Estimates, from a fitted model

For each compound: ML-estimated compression modulus [GPa]; ML-estimated atomic volume [Å³]; ML-estimated heat conductivity [W/m·K]; ML-estimated Debye characteristic temperature [kelvins]
ZrCu₄.₄Ag₀.₆ 140 13.84 17.8 330
Ca3Pr4Mo2O13 127 13.76 2.43 430
K₂CaTiC₂O₇F₂ 54 13.48 1.56 430
Zn₀.₀₈Fe₀.₉₂V₂O₄ 161 10.71 5.5 480
Rb(FeAs₃)₄ 105 17.86 3.15 370
LaMn4In12 66 21.9 13.3 220
Ca₁.₀₁Sn₁.₀₁Fe₀.₀₁Si₀.₉₃₁Se₀.₀₄₉O₅ 120 12.30 3.02 500
Gd₂Pt₂S₇ 83 20.1 4.85 270
Ta₀.₉₇Sc₀.₀₃Al₃ 132 15.85 11.1 530
K0.9Na0.1Sb 16.0 37.5 0.70 160
Pr2B5F21 34.9 12.90 2.35 310
CuPd₂S₃ 101 17.31 4.14 270
YbS₀.₈O₀.₂ 77 20.9 2.48 280
SbZnO₂ 74 15.14 13.1 300
MnSb₀.₉P₀.₁Rh 109 18.37 11.5 270
CaFeSi₂S₆ 46.3 20.5 1.64 320